Machine-learning estimates, not calculations

{"formula": "rutile (TiO2)", "case": "Cl substituting for O paired with Na substituting for Ti", "xc": "ML-estimated HSE", "remark": "shallow levels aren't counted", "(2−/0) charge transition level above the VBM [eV]": 0.84}
{"formula": "α-Al2O3", "sg": "R-3c", "case": "interstitial H atom paired with an interstitial N atom", "xc": "ML-predicted HSE", "remark": "shallow levels aren't counted", "(0/1+) charge transition level above the VBM [eV]": 2.28}
{"formula": "GaAs", "case": "antisite As on the Ga sublattice paired with Mn substituting for Ga", "xc": "estimated HSE", "remark": "shallow levels aren't counted", "(0/1+) charge transition level above the VBM [eV]": 0.69}
{"formula": "monoclinic ZrO2", "sg": "P21/c", "case": "Cd substituting for Zr paired with W substituting for Zr", "xc": "surrogate HSE", "remark": "shallow levels aren't counted", "(1+/2+) charge transition level above the VBM [eV]": 0.74}
{"formula": "α-quartz SiO2", "sg": "P3221", "case": "F on O's site next to interstitial Li", "xc": "ML-estimated HSE", "remark": "shallow levels aren't counted", "(0/2+) charge transition level above the VBM [eV]": 3.75}
{"formula": "AlN", "case": "Y substituting for Al paired with interstitial Al", "xc": "surrogate HSE", "remark": "shallow levels aren't counted", "(0/1+) charge transition level above the VBM [eV]": 4.95}
{"formula": "4H-SiC", "case": "Ga substituting for Si paired with Sn substituting for Si", "xc": "ML-estimated HSE", "remark": "shallow levels aren't counted", "acceptor ionization energy (1−/0) [eV]": 0.29}
{"formula": "polar orthorhombic HfO2", "sg": "Pca21", "case": "Al substituting for Hf paired with Sr substituting for Hf", "xc": "surrogate HSE", "remark": "shallow levels aren't counted", "(3−/1−) charge transition level above the VBM [eV]": 1.87}
{"formula": "cubic In2O3", "case": "C substituting for In paired with Mo substituting for In", "xc": "ML-estimated HSE", "remark": "shallow levels aren't counted", "(2+/3+) charge transition level above the VBM [eV]": 2.09}
{"formula": "quartz-type GeO2", "case": "Si substituting for O paired with Y substituting for Ge", "xc": "estimated HSE", "remark": "shallow levels aren't counted", "acceptor ionization energy (1−/0) [eV]": 3.93}
{"formula": "fluorite CaF2", "case": "Be substituting for Ca paired with Nb substituting for Ca", "xc": "ML-HSE", "remark": "shallow levels aren't counted", "(2−/1−) charge transition level above the VBM [eV]": 8.71}
{"formula": "ordered Hf0.5Zr0.5O2", "sg": "Pc", "case": "F substituting for O paired with Na substituting for Hf, an ordered alloy", "xc": "ML-estimated HSE", "remark": "shallow levels aren't counted", "(1+/2+) charge transition level above the VBM [eV]": 0.5}
{"formula": "c-BN", "case": "Ba substituting for B paired with La substituting for B", "xc": "ML-predicted HSE", "remark": "shallow levels aren't counted", "(1+/2+) charge transition level above the VBM [eV]": 0.41}
{"formula": "rutile SnO2", "case": "Mg substituting for Sn paired with Mg substituting for Sn", "xc": "surrogate HSE", "remark": "shallow levels aren't counted", "(2−/1−) charge transition level above the VBM [eV]": 1.59}
{"formula": "Si", "case": "substitutional Mg atom paired with a substitutional Zn atom", "xc": "surrogate HSE", "remark": "shallow levels aren't counted", "acceptor ionization energy (1−/0) [eV]": 0.44}
{"formula": "ZrSiO4", "sg": "I41/amd", "case": "Li substituting for Zr paired with Mg substituting for Si", "xc": "ML-predicted HSE", "remark": "shallow levels aren't counted", "(5−/4−) charge transition level above the VBM [eV]": 2.97}